Estimates, from a fitted model

# ML-estimated Debye temperature [K]; ML-estimated melting point [K]; ML-estimated thermal conductivity λ [W/mK]; ML-estimated formation enthalpy [eV per atom]
K5Ca2AlAs4O16 (space group Cc) is 379 1347 1.6 -2.30
AlSiBW is 504 1836 29 -0.27
NaLi3Nb5Si7B2 is 511 1779 18 -0.50
Yb2Si3Ag is 283 1468 7.5 -0.58